ML estimates for known or invented materials (not first-principles results)

Within ML-r²SCAN+rVV10, BaLaAuTe2S [Cmcm] is found to have a predicted change in the smallest direct energy gap per unit volumetric strain of 1.34 eV. Within ML-r2SCAN meta-GGA, InAlTeO6 [P-31c] is found to have a predicted change in the smallest direct energy gap per unit volumetric strain of -9.71 eV. Within ML-r²SCAN+U, mullite-type Al2Fe2Bi2O9 is found to have a predicted change in the smallest direct energy gap per unit volumetric strain of 1.00 eV. Within ML-r2SCAN meta-GGA, C2H3KN4O4 [P21/c] is found to have a predicted change in the smallest direct energy gap per unit volumetric strain of 0.77 eV. CdLa2O6 [P321] was studied in ML-r2SCAN meta-GGA, where its predicted change in the smallest direct energy gap per unit volumetric strain equals -0.94 eV. Within ML-r²SCAN+U, SrGeSn2F8 [Pmmm] is found to have a predicted change in the smallest direct energy gap per unit volumetric strain of 2.00 eV. Y2Te3 [C2/c] was studied in ML-r²SCAN+rVV10, where its predicted change in the smallest direct energy gap per unit volumetric strain equals 3.31 eV. Within ML-r2SCAN meta-GGA, BaV6O16 [Amm2] is found to have a predicted change in the smallest direct energy gap per unit volumetric strain of 0.54 eV. SnAuF6 [P6_3/mmc] was studied in ML-r²SCAN+U+rVV10, where its predicted change in the smallest direct energy gap per unit volumetric strain equals 0.22 eV. Within ML-r2SCAN meta-GGA, AlGdTeO6 [P-31c] is found to have a predicted change in the smallest direct energy gap per unit volumetric strain of -6.37 eV. VNbSrO6 [P312] was studied in ML-r2SCAN meta-GGA, where its predicted change in the smallest direct energy gap per unit volumetric strain equals -0.63 eV. Cu2Al2O5 [C2/m] was studied in ML-r2SCAN meta-GGA, where its predicted change in the smallest direct energy gap per unit volumetric strain equals 0.39 eV. GdTi16O44 [P1] was studied in ML-r²SCAN+U, where its predicted change in the smallest direct energy gap per unit volumetric strain equals -0.40 eV. Within ML-r2SCAN meta-GGA, KSr3SbO6 [C2/c] is found to have a predicted change in the smallest direct energy gap per unit volumetric strain of -6.37 eV. Within ML-r2SCAN meta-GGA, Ca2GeBi4PtO12 [P-1] is found to have a predicted change in the smallest direct energy gap per unit volumetric strain of -0.46 eV. tungsten dioxydichloride [Cmcm] was studied in ML-r²SCAN+rVV10, where its predicted change in the smallest direct energy gap per unit volumetric strain equals 1.64 eV.